Output of a DFT surrogate for known or invented materials (not first-principles results):

With ML-r2SCAN with HSE06 band edges, we obtain for the Nb$_{2}$AlC–Ge(110) interface (remark: this method failed a lab check) an E$_{c}$ − E$_{F}$ at the interface of 0.39 eV.

Calculations on GaAs0.625P0.375/In0.5625Al0.4375P on GaAs(001) with ML-HSE06+SOC (remark: this method failed a lab check) yield a conduction band discontinuity ΔE$_{c}$ (positive if higher in In$_{0.5625}$Al$_{0.4375}$P) of 0.00 eV.

Calculations on the MgS/GaAsP (P content 37.5%) interface grown on GaAs(001) with ML-HSE06+SOC (remark: this method failed a lab check) yield a conduction band discontinuity ΔE$_{c}$ (positive if higher in GaAs$_{0.625}$P$_{0.375}$) of -0.34 eV.

Calculations on a magnesium monovacancy in MgS$_{3}$ (magnesium sulfide) [P$\bar{4}$2$_{1}$m, no. 113] with ML-HSE06 (remark: further charges may be stable) yield a (0/−1) CTL above the VBM of 0.78 eV.

Calculations on Ti(11$\bar{2}$0)/BiOCl monolayer with ML-r2SCAN+rVV10 with HSE06 band edges (remark: this method failed a lab check) yield an E$_{c}$ − E$_{F}$ at the interface of 0.11 eV.

Calculations on a (230) slab of ZnGa$_{2}$Te$_{4}$ (zinc gallium telluride) [Pc, no. 7] with ML-r2SCAN+rVV10 yield an ionization energy of 5.35 eV.

With ML-r2SCAN with HSE06 band edges, we obtain for a hydrogen interstitial in PbSnF$_{6}$ (lead tin fluoride) [R$\bar{3}$, no. 148] (in the growth environment that most promotes this defect) (remark: further charges may be stable) a formation energy for E$_{F}$ in the middle of the band gap of 0.59 eV.

Calculations on a (110) slab of Rb$_{2}$PtI$_{6}$ (rubidium platinum iodide) [Fm$\bar{3}$m, no. 225] (from the bulk band edges) with ML-r2SCAN+rVV10 yield an ionization energy of 6.08 eV.

With ML-r2SCAN, we obtain for melt-quenched amorphous Ga$_{69}$Zr$_{15}$B$_{16}$ (at.%) (remark: a learned potential made the glass) a density ρ of 6.26 g/cm³.

Calculations on glassy (Al$_{2}$O$_{3}$)$_{0.302}$(HfO$_{2}$)$_{0.47}$(SiO$_{2}$)$_{0.188}$(Ga$_{2}$O$_{3}$)$_{0.04}$ with ML-r2SCAN+rVV10 (remark: a learned potential made the glass) yield a density ρ of 5.70 g/cm³.

Calculations on a (010) slab of Sr$_{2}$In$_{2}$S$_{5}$ (strontium indium sulfide) [Ima2, no. 46] with ML-r2SCAN yield an ionization energy of 6.06 eV.

With ML-r2SCAN, we obtain for intermetallic ScHfNi$_{2}$ [Fm$\bar{3}$m, no. 225] a compression modulus of 138 GPa.

With ML-r2SCAN, we obtain for crystalline Ti3WN4 on amorphous HfO2 (remark: a learned potential made the glass) an unrelaxed work of separation of 2.03 J/m².

With an ML model of the study of adsorption in HSE06+D4 (starting from r2SCAN's structures), we obtain for the (0001) surface of Zr2Ti6SbAs3 [P3m1] an adsorption energy E$_{ads}$ of NH$_{3}$ calculated using HSE06 with the D4 dispersion correction of -1.64 eV.

Calculations on Sc2Ni2BiSb [Pm] with ML-r2SCAN+rVV10 yield an isotope-pure κ$_{ph}$ at T = 300 K, averaged over directions (BTE, r2SCAN) of 9.7 W/(m·K).

Calculations on a neutral oxygen monovacancy in Sr$_{5}$Sn$_{5}$O$_{8}$ (strontium tin oxide) [R$\bar{3}$m, no. 166] (O-rich) with ML-r2SCAN+rVV10 yield a formation enthalpy of 4.49 eV.